crystal & method & remark & result \\
\hline
film of orthorhombic Pd₃S(111) on cubic CaO(100) & ML-r2SCAN+rVV10 with HSE06 band edges & this method failed a lab check & n-SBH 3.05 eV \\
amorphous SiO2/HfO2 with an oxide layer of 75% Al and 25% U & ML-r2SCAN & a learned potential made the glass; this method failed a lab check; the HfO2 is largely crystalline & ΔVth 0.090 V \\